1. monoclinic RbHg5Cl11 (C2/m, No. 12), vacancy-mediated Rb self-diffusion, ion charge: 1, path: the easiest: ML-r2SCAN+rVV10 on a learned potential's paths Em 1.29 eV
2. triclinic Sc2S3 (P-1, No. 2), Sc_i diffusion, ion charge: 2, path: the easiest: ML-r2SCAN+rVV10 on a learned potential's paths Em 1.93 eV